{"compound": "Co2AgSn4", "space_group": "R-3m, rhombohedral", "method": "ML-DFT-r2SCAN", "density of states at the Fermi level with spin-orbit coupling [per eV per atom]": 0.500}
{"compound": "Ti6Mn5Pt", "space_group": "Immm", "method": "ML-DFT-r2SCAN", "density of states at the Fermi level with spin-orbit coupling [per eV per atom]": 0.67}
{"compound": "Ca9As3N2", "space_group": "P-3m1", "method": "ML-r2SCAN+rVV10", "density of states at the Fermi level with spin-orbit coupling [per eV per atom]": 0.172}
{"compound": "BaInSn3", "space_group": "Cmcm, orthorhombic", "method": "ML-DFT-r2SCAN", "density of states at the Fermi level with spin-orbit coupling [per eV per atom]": 0.356}
{"compound": "La2Co3InGa4", "space_group": "P-4m2, tetragonal", "method": "ML-DFT-r2SCAN", "density of states at the Fermi level with spin-orbit coupling [per eV per atom]": 0.596}
{"compound": "In2Pt2GaSi3", "space_group": "Cm, monoclinic", "method": "ML-DFT-r2SCAN", "density of states at the Fermi level with spin-orbit coupling [per eV per atom]": 0.220}
{"compound": "LaMgAlInCu8", "space_group": "Cmce, orthorhombic", "method": "ML-DFT-r2SCAN", "density of states at the Fermi level with spin-orbit coupling [per eV per atom]": 0.432}
{"compound": "ordered Sn0.5Si0.5Sb", "space_group": "R-3m, rhombohedral", "method": "ML-r2SCAN+rVV10", "density of states at the Fermi level with spin-orbit coupling [per eV per atom]": 0.387}